Y<sub>7</sub>Bi<sub>8</sub>PtO<sub>32</sub> [No. 1] by ML-r²SCANh → high-frequency dielectric constant 5.22
AgAlO2 [R-3m] by ML-r2SCAN → high-frequency dielectric constant 5.43
Na<sub>6</sub>Al<sub>3</sub>GeTe<sub>7</sub> [No. 185] by ML-HSE06, on the structure from r²SCAN+rVV10 → HSE06 electronic dielectric constant 5.64
LiSr2O2Cl [P42/m] by ML-HSE06 → high-frequency dielectric constant 3.07
antimony(III) phosphate [No. 141] by ML-r2SCAN → high-frequency dielectric constant 3.82
Ho<sub>3</sub>GaO<sub>6</sub> [No. 36] by ML-HSE06 → high-frequency dielectric constant 3.69
Cs<sub>2</sub>Mg<sub>2</sub>(SO<sub>4</sub>)<sub>3</sub> [No. 198] by ML-HSE06 → high-frequency dielectric constant 2.40
K<sub>2</sub>NaFe<sub>3</sub>O<sub>6</sub> [No. 227] by ML-HSE06 → high-frequency dielectric constant 3.75
TlBrF [No. 6] by ML-r2SCAN → ε<sub>∞</sub> (r2SCAN) 3.85
PdTl<sub>6</sub>Ga<sub>2</sub>O<sub>8</sub> [No. 225] by ML-r2SCAN → high-frequency dielectric constant 7.32
CsK<sub>2</sub>LuNb<sub>2</sub>O<sub>8</sub> [No. 147] by ML-r²SCAN and HSE06 → high-frequency dielectric constant 2.95
Li<sub>4</sub>GdAlH<sub>8</sub>N<sub>6</sub> [No. 198] by ML-r²SCAN and r²SCAN+rVV10 → high-frequency dielectric constant 3.29
AuMg<sub>2</sub>AlTe<sub>4</sub> [No. 121] by ML-r2SCAN → ε<sub>∞</sub> (r2SCAN) 7.03
Ba<sub>2</sub>GdNbS<sub>6</sub> [No. 13] by ML-r²SCAN and HSE06 → high-frequency dielectric constant 7.93
FeSi<sub>6</sub>Po<sub>13</sub> [No. 2] by ML-r²SCAN+U and HSE06 → high-frequency dielectric constant 13.5
KAsSeS [Pm] by ML-r2SCAN → ε<sub>∞</sub> (r2SCAN) 5.97
C<sub>5</sub>H<sub>7</sub>N<sub>9</sub> [No. 7] by ML-r2SCAN → high-frequency dielectric constant 2.71
scandium tantalate [No. 13] by ML-r2SCAN → high-frequency dielectric constant 4.59
Nb<sub>2</sub>ZnHgH<sub>8</sub>F<sub>6</sub> [No. 2] by ML-HSE06 → high-frequency dielectric constant 3.17
TmFrS<sub>2</sub> [No. 62] by ML-r2SCAN → high-frequency dielectric constant 4.74
PdVF<sub>6</sub> [No. 2] by ML-r²SCAN+U and HSE06 → high-frequency dielectric constant 3.07
lithium manganese(III) oxide [No. 59] by ML-r²SCAN+U and HSE06 → high-frequency dielectric constant 4.37
Ba<sub>3</sub>Te<sub>2</sub>S [No. 164] by ML-r²SCAN and r²SCAN+rVV10 → high-frequency dielectric constant 5.11
ZnRh<sub>2</sub>SiS<sub>6</sub> [No. 92] by ML-r²SCAN and r²SCAN+rVV10 → high-frequency dielectric constant 10.6